Surrogate-model predictions

- Cu(111) on BaF2(110) (fluorite structure): ML-predicted r²SCAN+rVV10 (remark: this method failed a lab check: a work of adhesion's change between two substrates) work of separation 0.38 J/m²
- Nb(110) on Sr-ended SrZrO3(101) (orthorhombic perovskite structure): ML-predicted r²SCAN+rVV10 (remark: this method failed a lab check: a work of adhesion's change between two substrates) work of separation 1.22 J/m²
- film of SrPd₂(100) on lutetium monosulfide (100): ML-predicted r²SCAN+rVV10 work of separation 1.93 J/m²
- film of Cu₃Al(100) on BaNbO₃(111): ML-predicted r²SCAN+rVV10 work of separation 2.57 J/m²
- film of FeNi₃(110) on ruthenium(101̄0): ML-predicted r²SCAN+rVV10 work of separation 4.39 J/m²
- film of FeNi(001) on aluminum fluoride (011̄2): ML-predicted r²SCAN+rVV10 (remark: this method failed a lab check: work of separation) work of separation 0.7 J/m²
- film of copper selenophosphate (010) on sodium iodide (110): ML-predicted r²SCAN+rVV10 work of separation 0.36 J/m²
- film of yttrium tetraboride (001) on cubic boron nitride (100): ML-predicted r²SCAN+rVV10 (remark: this method failed a lab check: work of separation) work of separation 3.77 J/m²
- Fm-3m Rh(100) on C2/m TaTe2(20-1): ML-predicted r²SCAN+rVV10 work of separation 1.94 J/m²
- film of strontium disulfide (100) on tungsten diselenide (0001): ML-predicted r²SCAN+rVV10 work of separation 0.37 J/m²
- film of tetrapalladium sulfide (110) on nickel monoboride (010): ML-predicted r²SCAN+rVV10 work of separation 3.65 J/m²
- film of cadmium(0001) on diniobium carbide (0001) (anti-CdI2 structure): ML-predicted r²SCAN+rVV10 (remark: this method has passed no lab check, and failed one on pairs that react) work of separation 2.91 J/m²